Neural-network predictions for possibly hypothetical materials (not calculations)

When non-crystalline Ta$_{0.31}$Co$_{0.11}$Ge$_{0.21}$B$_{0.37}$ is calculated with ML-DFT (r2SCAN) (remark: a learned potential made the glass; the modulus is about 15% above a fully relaxed glass's), the modulus of elasticity is 186 GPa.
When hexagonal Si$_{3}$N$_{4}$(10$\bar{1}$0) on monoclinic Ga$_{2}$O$_{3}$(100), fit 2 is calculated with ML-r2SCAN+rVV10 with HSE06 band edges, the ΔE$_{v}$ (Si$_{3}$N$_{4}$ relative to Ga$_{2}$O$_{3}$) is 2.00 eV.
We ran ML-DFT (r2SCAN) on crystalline Hf3AlN4 on amorphous SiO2 (remark: a learned potential made the glass) and found that its work of adhesion W$_{ad}$ for rigid separation is 1.02 J m⁻².
We ran ML-DFT (r2SCAN) on Bi$_{5}$Rh$_{2}$Ba$_{4}$ (P2/m) and found that its bulk modulus K is 37.7 GPa.
We ran ML-DFT (r2SCAN) on Ga$_{2}$MgGeN$_{4}$ (Pc) (remark: without LO-TO splitting) and found that its highest-frequency Γ mode without LO–TO splitting is 738 cm⁻¹.
We ran ML-DFT (r2SCAN) on a (211)-oriented Ga$_{3}$RhTi surface (Pm$\bar{3}$m) and found that its energy of hydrogen adsorption with the regularized-restored SCAN (r²SCAN) functional is -0.45 eV.
When LiMg2GaSe4 (I-42m) is calculated with an ML model of an optimally tuned hybrid with spin-orbit coupling, the estimated energy gap is 4.20 eV.
We ran ML-hybrid DFT (HSE06) on Cu$_{7}$MnNa$_{6}$Se$_{13}$ (P4/m) and found that its estimated energy gap is 0.00 eV.
We ran an ML model of a dielectric-dependent hybrid+SOC on the PbHfO$_{3}$–PbSn$_{0.25}$Zr$_{0.75}$O$_{3}$ heterointerface (substrate: LaInO$_{3}$(001)) (remark: this method failed a lab check) and found that its ΔE$_{c}$ (PbZr$_{0.75}$Sn$_{0.25}$O$_{3}$ relative to PbHfO$_{3}$) is -0.08 eV.
We ran ML-hybrid DFT (HSE06) on a (101)-oriented ReK$_{3}$H$_{8}$ surface (I$\bar{4}$2m) (from the bulk band edges) and found that its VBM depth below vacuum is 3.86 eV.
When a (021)-oriented Ni$_{2}$PtLa surface (Pbcm) is calculated with ML-DFT (r2SCAN), the work function is 3.32 eV.
When W(110)/Ta$_{2}$O$_{5}$(100) (B-type pentoxide structure) is calculated with ML-r2SCAN+rVV10 (remark: this method failed a lab check), the ideal work of separation (W$_{sep}$) is 1.93 J m⁻².
When Pt$_{2}$Mg$_{5}$ (C2/c) is calculated with ML-hybrid DFT (HSE06), the estimated energy gap is 0.00 eV.
When amorphous Sb27As6S67 is calculated with an ML model of a learned potential, the mass density is 3.63 g/cc.
When FeRuP$_{2}$O$_{8}$ (R$\bar{3}$) is calculated with ML-DFT (r2SCAN), the m$_{e}$* is 8.5 m_e.
When AlAg$_{2}$SbS$_{4}$ (P1) is calculated with ML-DFT (r2SCAN), the m$_{e}$* is 0.70 m_e.